# A fitted model's guesses for possibly hypothetical materials

ML-r2SCAN run on Al3CuMg2Pd3Te2 (Cmmm) finished: shear wave velocity = 2.1 km/s
ML-r2SCAN run on Bi5Ca2Ni25P3 (C2/m) finished: mass density = 9 g/cc
ML-r2SCAN run on In3Pt12Zn (P4/mmm) finished: ρ × λ (worst axis) = 13 ×10⁻¹⁶ Ω m²
ML-r2SCAN+rVV10 run on Ag3O14V5 (I4/mmm) finished: V/N = 13 Å³ per atom
ML-r2SCAN run on Al2Ni9Zr (P4/mmm) finished: B = 198 GPa
ML-r2SCAN+U run on LaSe3V (P21/c) finished: vibrational Helmholtz free energy at 200 K = -2 meV/atom
ML-r2SCAN run on Sc6MgRh (P4/mmm) finished: real part of the dielectric constant at a wavelength of 633 nm = -4
ML-r2SCAN run on Ag2BaY2 (I4/mmm) finished: imaginary part of the interband dielectric function at 0.5 eV = 55